These calculated values have been blurred a little, so none is exact

4H-silicon carbide, C vacancy defect adjacent to the H interstitial (Vac_C–H_i) by approximate HSE06 → binding energy for Vac_C× + H_i′ ⇌ (Vac_C-H_i)′ (energy cost of separating the pair) 1.64 eV
alpha-quartz silica, Hf atom occupying a Si lattice site adjacent to a Zr atom occupying a Si lattice site (Hf_Si–Zr_Si) by approximate HSE06 → transition level ε(+/0) measured from the VBM 0.8 eV